Approximate values from a learned model for possibly hypothetical materials.

ML-r2SCAN predicts that Mg2(SO3)F2 (space group Pnma) (remark: without LO-TO splitting) has an ω_max(Γ) of 1056 1/cm.
ML-r2SCAN predicts that Rh4ReGe5O18 (space group P1) has a rigidity modulus of 84 GPa.
ML-r2SCAN+rVV10 and PBEsol+U predicts that Al6MnTe10 (space group R-3m) has a static ε_r of 11.4.
ML-r2SCAN+rVV10 predicts that InSbS3 (001) (Pnma) grown on LaYO3 (110) (Pnma) (remark: this method failed a lab check) has an interfacial work of separation of 0.77 J m⁻².